Machine-learning estimates, not calculations

ML-predicted r2SCAN+rVV10 run on Pm-3m LaPd3(111) on I4/mmm RbAgO(101) (remark: this method failed a lab check: work of separation) finished: work of separation = 1.36 J m⁻²
ML-predicted r2SCAN+rVV10 run on Hf(0001) on MgO(110) (rock salt structure) (remark: this method failed a lab check: a work of adhesion's change between two substrates) finished: work of separation = 2.3 J m⁻²
ML-predicted r2SCAN+rVV10 run on cubic HfRu(110) with an α-Pt2Si(112) overlayer finished: work of separation = 4.26 J m⁻²
ML-predicted r2SCAN+rVV10 run on fluorite CaF2(110) with a cubic SrHg(110) overlayer (remark: this method failed a lab check: work of separation) finished: work of separation = 1.15 J m⁻²
ML-predicted r2SCAN+rVV10 run on hexagonal Zr(0001) with a hexagonal AuSn(10-11) overlayer finished: work of separation = 2.96 J m⁻²
ML-predicted r2SCAN+rVV10 run on Fm-3m MgSe(100) on F-43m InAs(100) finished: work of separation = 0.41 J m⁻²
ML-predicted r2SCAN+rVV10 run on hexagonal Pm(0001) with a bcc Na(100) overlayer finished: work of separation = 0.82 J m⁻²
ML-predicted r2SCAN+rVV10 run on tetragonal SrHBr(001) with a tetragonal LaOCl(001) overlayer finished: work of separation = 0.62 J m⁻²
ML-predicted r2SCAN+rVV10 run on orthorhombic Ca2Ge(001) with a rhombohedral Ga2O3(01-12) overlayer finished: work of separation = 1.8 J m⁻²
ML-predicted r2SCAN+rVV10 run on Cmcm HfGe2(010) on Pbam PbZrO3(001) (remark: this method failed a lab check: work of separation) finished: work of separation = 1.49 J m⁻²
ML-predicted r2SCAN+rVV10 run on TiSi2(010) (Cmcm) with a cubic ScAl3(111) overlayer finished: work of separation = 2.82 J m⁻²
ML-predicted r2SCAN+rVV10 run on Pm-3m TmTl(110) on P6422 TaSi2(0001) finished: work of separation = 2.62 J m⁻²
ML-predicted r2SCAN+rVV10 run on P4/mmm FePt(101) on Pm-3m Ni3Si(110) finished: work of separation = 3.87 J m⁻²
ML-predicted r2SCAN+rVV10 run on rhombohedral Bi2Te3(0001) with an antifluorite Mg2Si(111) overlayer finished: work of separation = 0.66 J m⁻²
ML-predicted r2SCAN+rVV10 run on cubic Ba2MgWO6(100) with a tetragonal AgGaS2(101) overlayer finished: work of separation = 1.1 J m⁻²
ML-predicted r2SCAN+rVV10 run on Tl(0001) in contact with Ti-terminated Ti3SiC2(0001) (remark: this method has passed no lab check, and failed one on pairs that react) finished: work of separation = 2.36 J m⁻²
ML-predicted r2SCAN+rVV10 run on hexagonal HfB2(0001) with a δ-NbN(100) overlayer finished: work of separation = 3.73 J m⁻²
ML-predicted r2SCAN+rVV10 run on tetragonal RbAgO(110) with an orthorhombic FeSe2(001) overlayer finished: work of separation = 0.47 J m⁻²
ML-predicted r2SCAN+rVV10 run on Im-3m Cs(110) on P-6m2 MoP(10-11) finished: work of separation = 1.06 J m⁻²
ML-predicted r2SCAN+rVV10 run on hexagonal WB2(0001) with a cubic MgAu(111) overlayer finished: work of separation = 3.11 J m⁻²
ML-predicted r2SCAN+rVV10 run on cubic GaAs(111)A with a rhombohedral RbHoSe2(0001) overlayer finished: work of separation = 0.29 J m⁻²
ML-predicted r2SCAN+rVV10 run on Ca(111) in contact with W2C(101) (remark: this method has passed no lab check, and failed one on pairs that react) finished: work of separation = 2.48 J m⁻²
ML-predicted r2SCAN+rVV10 run on P6/mmm ScB2(10-11) on P42/mnm CoGa3(111) finished: work of separation = 2.47 J m⁻²
ML-predicted r2SCAN+rVV10 run on cubic HoTl(110) with a hexagonal C(0001) overlayer finished: work of separation = 0.77 J m⁻²